Estimated by a model fitted to DFT

Formula, Theory, Remark, Work of interfacial separation [J/m^2]
film of Pt₃Ge₂(100) [Pnma] on RbNdSe₂(101̄4) [R3̄m], ML-predicted r2SCAN+rVV10, this method failed a lab check: work of separation, 1.1
film of ScB₂(101̄1) [P6/mmm] on Ti₂AlC(0001) [P6₃/mmc], ML-predicted r2SCAN+rVV10, -, 3.74